Surrogate-model predictions

Cmcm HfSi2(001) on Pnma PbCl2(001)
functional: surrogate r2SCAN+rVV10
remark: this method failed a lab check: work of separation
work of separation: 0.92 J/m²

TiO₂(101) (rutile type) covered by Pt₃Sn(111)
functional: surrogate r2SCAN+rVV10
remark: this method failed a lab check: a work of adhesion's change between two substrates
work of separation: 0.91 J/m²

AlB₂(0001) [P6/mmm]/BN(0001) [P6₃/mmc] stack
functional: surrogate r2SCAN+rVV10
remark: this method failed a lab check: work of separation
work of separation: 0.38 J/m²

ScAlO₃(100) [Pnma]/HfO₂(100) [Pca2₁] stack
functional: surrogate r2SCAN+rVV10
work of separation: 2.46 J/m²

LiTl(110) [Pm3̄m]/Si₂CN₄(100) [Aea2] stack
functional: surrogate r2SCAN+rVV10
remark: this method failed a lab check: work of separation
work of separation: 1.29 J/m²

YMg(110) [Pm3̄m]/Al₂O₃(112̄3) [R3̄c] stack
functional: surrogate r2SCAN+rVV10
remark: this method failed a lab check: work of separation
work of separation: 1.94 J/m²

P-3m1 MgAl2C2(10-11) on R-3m RbTbSe2(10-11)
functional: surrogate r2SCAN+rVV10
work of separation: 0.56 J/m²

Sm(0001) [P6₃/mmc]/AgGaTe₂(103) [I4̄2d] stack
functional: surrogate r2SCAN+rVV10
remark: this method failed a lab check: work of separation
work of separation: 1.88 J/m²

V₃S(110) [I4̄2m]/ZnF₂(110) [P4₂/mnm] stack
functional: surrogate r2SCAN+rVV10
remark: this method failed a lab check: work of separation
work of separation: 1.34 J/m²

Co₂FeSi(110) [Fm3̄m]/Ta₂AlC(0001) [P6₃/mmc] stack
functional: surrogate r2SCAN+rVV10
work of separation: 5.05 J/m²

GeS(100) [Pnma]/Se(101̄0) [P3₁21] stack
functional: surrogate r2SCAN+rVV10
work of separation: 0.3 J/m²

TaAs₂(201̄) [C2/m]/ZrGe₂(010) [Cmcm] stack
functional: surrogate r2SCAN+rVV10
work of separation: 2.4 J/m²

Pnma IrGe(001) on P6/mmm ThNi2(0001)
functional: surrogate r2SCAN+rVV10
work of separation: 3.82 J/m²

Ta₂C(0001) [P3̄m1]/MoSe₂(0001) [P6₃/mmc] stack
functional: surrogate r2SCAN+rVV10
remark: this method failed a lab check: work of separation
work of separation: 1.5 J/m²

TiSi₂(111) (C54 type) covered by Pt(001)
functional: surrogate r2SCAN+rVV10
remark: this method has passed no lab check, and failed one on pairs that react
work of separation: 4.56 J/m²

C(100) [Fd3̄m]/Ba₂TiO₄(101̄) [P2₁/c] stack
functional: surrogate r2SCAN+rVV10
work of separation: 2.34 J/m²

MoP₂(010) [Cmc2₁]/Sr₄As₂O(001) [I4/mmm] stack
functional: surrogate r2SCAN+rVV10
remark: this method failed a lab check: work of separation
work of separation: 1.09 J/m²

P63/mmc Zr(0001) on R-3m B13C2(0001)
functional: surrogate r2SCAN+rVV10
work of separation: 5.02 J/m²

P6/mmm ScB2(11-20) on Pna21 ZnGeN2(010)
functional: surrogate r2SCAN+rVV10
remark: this method failed a lab check: work of separation
work of separation: 3.21 J/m²

Cmcm Hf3AlN(001) on P-3m1 Ba5Nb4O15(0001)
functional: surrogate r2SCAN+rVV10
remark: this method failed a lab check: work of separation
work of separation: 1.39 J/m²

W₅Si₃(100) [I4/mcm]/TiRu(100) [Pm3̄m] stack
functional: surrogate r2SCAN+rVV10
work of separation: 3.64 J/m²

NbGe₂(101̄0) [P6₂22]/SmRh(110) [Pm3̄m] stack
functional: surrogate r2SCAN+rVV10
work of separation: 3.05 J/m²

YbPd(110) [Pm3̄m]/GdNbO₄(110) [C2/c] stack
functional: surrogate r2SCAN+rVV10
remark: this method failed a lab check: work of separation
work of separation: 1.73 J/m²

ZrSi(010) [Cmcm]/Nb₃Si(100) [P4₂/n] stack
functional: surrogate r2SCAN+rVV10
work of separation: 3.51 J/m²